YTaF8 (I212121), F vacancy (VF), growth conditions giving the lowest defect formation energy by ML-r2SCAN with HSE06 band edges (remark: further charges may be stable) -> formation energy (EF = Eg/2) -1.5 eV